glassy aluminum-silicon-selenium (26 at.% Al, 13 at.% Si and 61 at.% Se) was studied in ML-r²SCAN (remark: a learned potential made the glass), where its static relative permittivity equals 8.1.
Ir2MnCoLa8 in P2/m, No. 10 was studied in ML-r²SCAN, where its heat of formation equals -0.29 eV atom⁻¹.